Neural-network predictions for real and hypothetical materials:

With ML-DFT-r2SCAN, we obtain for NaPuVO6 [C2] a splitting between the lowest CB and the next like-spin CB of 0.12 eV.
With ML-r2SCAN+U+rVV10, we obtain for As2 F19 H3 Ni2 O1 Zr1 [P21] a splitting between the lowest CB and the next like-spin CB of 0.01 eV.
Calculations on Na1 O10 Tl7 U2 [P1] with ML-DFT-r2SCAN yield a splitting between the lowest CB and the next like-spin CB of 0.01 eV.
With ML-DFT-r2SCAN, we obtain for Co1 H6 Na1 Th1 [F-43m] a splitting between the lowest CB and the next like-spin CB of 0.53 eV.
Calculations on FeGe2V3(PO4)6 [P1] with ML-r2SCAN+U yield a splitting between the lowest CB and the next like-spin CB of 0.03 eV.
With ML-r2SCAN+rVV10, we obtain for H8 Mn1 N10 O2 Ti6 [Aea2] a splitting between the lowest CB and the next like-spin CB of 0.10 eV.
Calculations on Mn1 Na2 S6 W1 [P21/c] with ML-r2SCAN+U yield a splitting between the lowest CB and the next like-spin CB of 0.01 eV.
With ML-r2SCAN+U, we obtain for Cu1 O6 Pa2 [P321] a splitting between the lowest CB and the next like-spin CB of 0.02 eV.
With ML-r2SCAN+U, we obtain for As1 Co1 F1 Li1 O4 [P-1] a splitting between the lowest CB and the next like-spin CB of 0.04 eV.
With ML-r2SCAN+rVV10, we obtain for Al2 Co1 Se4 [R32] a splitting between the lowest CB and the next like-spin CB of 0.14 eV.
Calculations on C8H14CuN4O6 [P21] with ML-r2SCAN+rVV10 yield a splitting between the lowest CB and the next like-spin CB of 0.01 eV.
Calculations on Ba4 Co1 Fe3 O20 S2 Te1 [P1] with ML-r2SCAN+U yield a splitting between the lowest CB and the next like-spin CB of 0.08 eV.
Calculations on O6 Sc2 U1 [P321] with ML-DFT-r2SCAN yield a splitting between the lowest CB and the next like-spin CB of 0.00 eV.
Calculations on Co2TaF6 [P21/c] with ML-r2SCAN+U yield a splitting between the lowest CB and the next like-spin CB of 0.02 eV.
With ML-r2SCAN+U+rVV10, we obtain for Br1 F6 Fe1 [P21] a splitting between the lowest CB and the next like-spin CB of 0.03 eV.
With ML-r2SCAN+U, we obtain for Ba3 Cu1 O8 Ti2 [P-3m1] a splitting between the lowest CB and the next like-spin CB of 2.58 eV.